Rough figures, taken from calculations and perturbed at random

Formula & Symmetry & System & Method & Remark & E$_{bind}$ ((H$_{\mathrm{i}}$–N$_{\mathrm{i}}$)$^{×}$ formed from H$_{\mathrm{i}}^{•}$ + N$_{\mathrm{i}}$′, energy cost of separating the pair) [eV] \\
\hline
monoclinic HfO$_2$ & P2$_1$/c & (N$_{\mathrm{i}}$ + H$_{\mathrm{i}}$) complex & approximate HSE06 & H_i–N_i can rearrange into a lower defect; N_i can rearrange into a lower defect & 0.93 \\